Surrogate-model predictions

C (Fd3̄m), Si_C–Cᵢ complex by ML-estimated DFT-HSE06 (remark: shallow levels aren't counted) -> (0/−) thermodynamic transition level above the valence band edge 3.33 eV
θ-Al₂O₃, C_O–Re_Al complex by ML-predicted DFT-HSE06 (remark: shallow levels aren't counted) -> (+/0) thermodynamic transition level above the valence band edge 3.27 eV
molybdenite (MoS₂) (P6₃/mmc), Be_Mo–Si_S complex by ML-predicted DFT-HSE06 (remark: shallow levels aren't counted) -> (−/2−) thermodynamic transition level above the valence band edge 1.13 eV
β-Si₃N₄, V_N–V_Si complex by estimated DFT-HSE06 (remark: shallow levels aren't counted) -> (−/2−) thermodynamic transition level above the valence band edge 2.52 eV
wurtzite GaN (P63mc), Ti on Ga's site next to interstitial Li by surrogate DFT-HSE06 (remark: shallow levels aren't counted) -> (2+/+) thermodynamic transition level above the valence band edge 2.32 eV
ferroelectric orthorhombic HfO₂, F_O–Nᵢ complex by estimated DFT-HSE06 (remark: shallow levels aren't counted) -> (2+/0) thermodynamic transition level above the valence band edge 2.32 eV
BN (F-43m), Ca on B's site next to Y on B's site by ML-predicted DFT-HSE06 (remark: shallow levels aren't counted) -> (0/−) thermodynamic transition level above the valence band edge 1.75 eV
monoclinic ZrO₂, Se_O–Zrᵢ complex by surrogate DFT-HSE06 (remark: shallow levels aren't counted) -> (6+/4+) thermodynamic transition level above the valence band edge 1.02 eV
HfZrO₄ (Pc), Sr_Hf–Naᵢ complex, an ordered alloy by ML-estimated DFT-HSE06 (remark: shallow levels aren't counted) -> (2+/+) thermodynamic transition level above the valence band edge 0.54 eV
C-type Sc₂O₃, F_O–N_O complex by ML-DFT-HSE06 (remark: shallow levels aren't counted) -> (2+/+) thermodynamic transition level above the valence band edge 1.69 eV
tetragonal SrTiO₃, As_Sr–Ta_Sr complex by ML-DFT-HSE06 (remark: shallow levels aren't counted) -> (+/0) thermodynamic transition level above the valence band edge 3.05 eV
rutile SnO₂ (P4₂/mnm), C_O–Cl_O complex by ML-DFT-HSE06 (remark: shallow levels aren't counted) -> (7+/5+) thermodynamic transition level above the valence band edge 0.79 eV